| Crystal | Functional | Remark | Work of separation per unit area [J/m²] |
|---|---|---|---|
| cubic BaF2(111) grown on cubic InSb(100) | ML-r²SCAN+rVV10 | this method failed a lab check | 0.4 |
| cubic NaF(100) grown on cubic CoSi2(111) | ML-r²SCAN+rVV10 | this method failed a lab check | 0.5 |
| cubic Cr(100) grown on cubic Na3OCl(110) | ML-r²SCAN+rVV10 | this method failed a lab check | 0.6 |
| cubic RbCaF3(100) grown on tetragonal ZrO2(001) | ML-r²SCAN+rVV10 | this method failed a lab check | 0.9 |
| tetragonal Ti5Si4(100) grown on monoclinic As2S3(010) | ML-r²SCAN+rVV10 | this method failed a lab check | 2.7 |
| orthorhombic SrRuO3(101) grown on cubic LaNi2(100) | ML-r²SCAN+rVV10 | this method failed a lab check | 4.4 |
| orthorhombic Cu3Al(001) grown on tetragonal YB4(110) | ML-r²SCAN+rVV10 | this method failed a lab check | 3.0 |
| orthorhombic BaPd(010) grown on cubic Nb(110) | ML-r²SCAN+rVV10 | this method failed a lab check | 1.6 |
| F-43m SiGe(110) on Pm-3m Ca3BiN(100) | ML-r²SCAN+rVV10 | this method failed a lab check | 1.5 |
| cubic NaBr(110) grown on cubic SiGe(110) | ML-r²SCAN+rVV10 | this method failed a lab check | 0.5 |
| hexagonal YGa2(10-11) grown on tetragonal CuAl2(211) | ML-r²SCAN+rVV10 | this method failed a lab check | 2.1 |
| cubic CaS(100) grown on orthorhombic SiSe2(010), coincidence cell 2 | ML-r²SCAN+rVV10 | this method failed a lab check | 0.2 |